Formula  Symmetry  System  Functional  Remark  Result
calcium platinum tin oxide Ca₂PtSnO₆  P2₁/c, #14  N_O center, growth conditions most conducive to defect formation  ML-r²SCAN with HSE06 band edges  further charges may be stable  formation energy with Fermi level in mid gap 4.16 eV
PrCd(100) deposited on SrN₂O₆(110)  -  -  ML-r²SCAN+rVV10  this method failed a lab check  work of separation 4.25 J/m²
amorphous Ta49La29Zr22 oxynitride with 30% N  -  -  ML-r2SCAN meta-GGA  a learned potential made the glass  static dielectric constant 24.6
(001) intermetallic FePt surface  P4/mmm, #123  -  ML-r2SCAN meta-GGA  -  surface energy 2.31 J/m²
SrSn(AsO4)2  P-1  (011) surface, from the bulk band edges  ML-HSE06 hybrid DFT  -  ionization potential 9.20 eV
stillwellite-type BaBPO₅  -  K_Ba center  ML-DD-RSH-CAM  further charges may be stable  transition level above valence band (0/-1) 2.12 eV
La(001) in contact with Si-terminated W₅Si₃(110)  -  -  ML-r²SCAN+rVV10  this method failed a lab check  work of separation 2.81 J/m²
tantalum molybdenum nitride TaMo₃N₆  P6₃/mcm, #193  -  ML-r2SCAN meta-GGA  -  energy of formation -0.66 eV per atom
thallium tantalum sulfide TlTaS₃  Pnma, #62  N_S center  ML-r²SCAN with HSE06 band edges  further charges may be stable  transition level above valence band (+1/0) 0.26 eV
KMg4P3  P4/mmm  (001) surface  ML-r²SCAN+rVV10  -  ionization potential 2.93 eV
intermetallic Zr₂In₇Ga₃Sn₃  I4/mmm, #139  -  ML-r2SCAN meta-GGA  -  estimated band gap 0.00 eV
BaMn₂VO₄(PO₄)  I-42d, #122  -  ML-r²SCAN+U  -  shear modulus 32.8 GPa
yttrium lutetium scandium nitride Y₅Lu₂Sc₃N₁₀  Fmm2, #42  (001) facet, from the bulk band edges  ML-r2SCAN meta-GGA  -  ionization potential 3.36 eV
intermetallic Ca₄Zn  Pbcm, #57  -  ML-r2SCAN meta-GGA  -  shear modulus 10.5 GPa
MgEr/GaN(000-1) metal-semiconductor junction  -  -  ML-r2SCAN meta-GGA  -  interface energy -1.38 J/m²
a-(ZrO₂)₀.₃₃₁(TiO₂)₀.₃₂(Sc₂O₃)₀.₁₄₃(HfO₂)₀.₂₀₆  -  -  ML-r²SCAN+rVV10  a learned potential made the glass  formation energy -3.62 eV/atom